Estimated by a model fitted to DFT

Within ML-r2SCAN+rVV10, Pt3Sn(111) on TaN-ended TaN(0001) (ε-TaN structure) (remark: this method has passed no lab check, and failed one on pairs that react) is found to have a W_sep of 2.3 J m-2.
the tetragonal In(001)/cubic LiGa(100) interface was studied in ML-r2SCAN+rVV10, where its W_sep equals 1.2 J m-2.
the cubic CoAl(111)/tetragonal CuAu(110) interface was studied in ML-r2SCAN+rVV10, where its W_sep equals 3.4 J m-2.
MoO2(010) with a NiAl(110) overlayer was studied in ML-r2SCAN+rVV10 (remark: this method has passed no lab check, and failed one on pairs that react), where its W_sep equals 1.2 J m-2.
Within ML-r2SCAN+rVV10, Ca(001) on VC(001) (rock salt structure) (remark: this method has passed no lab check, and failed one on pairs that react) is found to have a W_sep of 1.8 J m-2.
Within ML-r2SCAN+rVV10, the orthorhombic BaAg2(011)/orthorhombic YGe(111) interface is found to have a W_sep of 1.1 J m-2.
Within ML-r2SCAN+rVV10, I4/mcm CuAl2(101) on P42/mnm MgSb2O6(100) (remark: this method failed a lab check: work of separation) is found to have a W_sep of 2.8 J m-2.
P42/nmc Nb4O5(100) on Pm-3m VTc(110) was studied in ML-r2SCAN+rVV10, where its W_sep equals 3.9 J m-2.